# Estimates from a network trained on simulations for materials that may not exist

When As1 In1 Se1 Zn1 in R3m, No. 160 is calculated with ML-r2SCAN and r2SCAN+rVV10, the ion-clamped dielectric constant is 9.0.